Output of a DFT surrogate for known or invented materials

We ran ML-r2SCAN+rVV10 on the LiTaO3(11−20) (lithium niobate type)–Os(0001) interface (remark: this method failed a lab check) and found that its contact angle (CA) is 120 degrees. When Pb(111) on MoC(10−11) (tungsten carbide structure) is calculated with ML-r2SCAN+rVV10 (remark: this method failed a lab check), the contact angle (CA) is 0 degrees. We ran ML-r2SCAN+rVV10 on the HfSiO4(100) (zircon type)–Zn(0001) interface (remark: this method failed a lab check) and found that its contact angle (CA) is 94 degrees. When CuZn(110) on KBr(110) (rock salt structure) is calculated with ML-r2SCAN+rVV10 (remark: this method failed a lab check), the contact angle (CA) is 141 degrees.